Ta3Tc in contact with ZrO2 was studied in ML-r2SCAN (remark: a learned potential made the glass), where its ideal work of separation with unrelaxed surfaces equals 3.57 J/m².
Antisite oxygen on the hafnium sublattice (O_Hf) in cubic Ba7Hf2O21Zn6Zr2 in F-43m, #216 was studied in ML-r2SCAN with HSE06 band edges (remark: further charges may be stable), where its ε(0/1-) − Ev equals 1.86 eV.
monoclinic Ca2Cr2O7 in P2/m, #10 was studied in ML-r2SCAN+U and HSE06, where its high-frequency dielectric constant equals 3.81.
Within ML-r2SCAN, rhombohedral Ni2SbScSnZr in R3m, #160 is found to have a bulk modulus B of 123 GPa.
Within ML-r2SCAN+rVV10 with HSE06 band edges, TiN (001) in contact with LiYF4 (101) is found to have an electron injection barrier of 2.59 eV.
the SrTixGe1−xO3 (x = 0.75)–LaxY1−xScO3 (x = 0.5) heterointerface on SrTiO3(001) was studied in an ML model of a dielectric-dependent hybrid+SOC (remark: this method failed a lab check), where its valence-band edge of SrTi0.75Ge0.25O3 above that of La0.5Y0.5ScO3 equals 0.14 eV.
Within ML-r2SCAN+U, triclinic Cr3F8·2H2O in P-1, #2 is found to have a hole eff. mass of 22.8 m_0.
Within ML-r2SCAN, AgHg2BSe4 in Pmn21 is found to have a clamped-ion permittivity ε∞ computed with the r2SCAN functional of 9.9.
Within ML-r2SCAN, orthorhombic SbSn2Ti5 in Pbam, #55 is found to have a ΔEf of -0.43 eV atom⁻¹.
Within ML-r2SCAN, orthorhombic Hg3Mn3Ni(310) in Pnma, #62 is found to have a surface formation energy of 0.83 J/m².
FeSb2 (010) [Pnnm] contacted by hexagonal YB2 (11-20) was studied in ML-r2SCAN+rVV10 with HSE06 band edges (remark: this method failed a lab check), where its electron injection barrier equals 0.24 eV.
ScAl3Sb4 in Amm2 was studied in ML-r2SCAN, where its high-frequency dielectric constant equals 10.8.
bilayer MnBi2Te4 was studied in ML-r2SCAN+rVV10 (remark: this method failed a lab check), where its interlayer separation energy equals 0.301 J/m².
the Zn0.75Mg0.25Se0.375Te0.625–GaP heterointerface on Si(001) was studied in ML-HSE06+SOC (remark: this method failed a lab check), where its valence-band edge of Zn0.75Mg0.25Se0.375Te0.625 above that of GaP equals 0.45 eV.
orthorhombic Ga4RhRu3(102) in Pmmm, #47 was studied in ML-r2SCAN, where its surface formation energy equals 1.99 J/m².
OsHf on amorphous ZrO2 was studied in ML-r2SCAN (remark: a learned potential made the glass; this method failed a lab check), where its effective work function of the metal on the dielectric equals 3.77 eV.